Estimates for ideal, clean interfaces

InP(111)B [F-43m]/MgPdF6(0001) [R-3] interface by ML-predicted r²SCAN+rVV10 -> work of separation 1.3 J m-2
Ca2Ge(100) [Pnma]/SrMg2Bi2(10-11) [P-3m1] interface by ML-predicted r²SCAN+rVV10 -> work of separation 0.9 J m-2
R-3c GaF3(10-14) on Fm-3m AgBr(110) by ML-predicted r²SCAN+rVV10 -> work of separation 0.5 J m-2
NiPS3(001) [C2/m]/Ba5Nb4O15(0001) [P-3m1] interface by ML-predicted r²SCAN+rVV10 -> work of separation 0.5 J m-2
Ga(010) coating on ScN(001) by ML-predicted r²SCAN+rVV10 (remark: this method failed its lab check) -> work of separation 0.9 J m-2
HfH2(101) [I4/mmm]/Ni2Si(100) [Pnma] interface by ML-predicted r²SCAN+rVV10 -> work of separation 3.2 J m-2
Ta3B2(110) [P4/mbm]/NbAs2(10-1) [C2/m] interface by ML-predicted r²SCAN+rVV10 -> work of separation 4.1 J m-2
BaO2H2(001) [P21/c]/Er2O2Se(0001) [P-3m1] interface by ML-predicted r²SCAN+rVV10 -> work of separation 0.9 J m-2
PrH2(111) [Fm-3m]/ZrNi3(0001) [P63/mmc] interface by ML-predicted r²SCAN+rVV10 -> work of separation 2.4 J m-2
Pm-3m Ti3AlN(110) on P21/c Ca3WO6(10-1) by ML-predicted r²SCAN+rVV10 (remark: this method failed a lab check: work of separation) -> work of separation 2.8 J m-2
TiSe(10-10) [P63/mmc]/V2C(110) [Pbcn] interface by ML-predicted r²SCAN+rVV10 -> work of separation 3.1 J m-2
Ga2O3(100) [C2/m]/PbS(110) [Fm-3m] interface by ML-predicted r²SCAN+rVV10 -> work of separation 0.7 J m-2
Pt(001) coating on NbB(111) by ML-predicted r²SCAN+rVV10 (remark: this method has passed no lab check, and failed one on pairs that react) -> work of separation 5.5 J m-2
TiRu(100) [Pm-3m]/Hf(10-10) [P63/mmc] interface by ML-predicted r²SCAN+rVV10 -> work of separation 5.3 J m-2
Pm-3m PrCd(110) on R-3c Ti2O3(01-12) by ML-predicted r²SCAN+rVV10 -> work of separation 1.7 J m-2
PaIr3(110) [Pm-3m]/PbTiO3(100) [P4mm] interface by ML-predicted r²SCAN+rVV10 (remark: this method failed a lab check: work of separation) -> work of separation 2.2 J m-2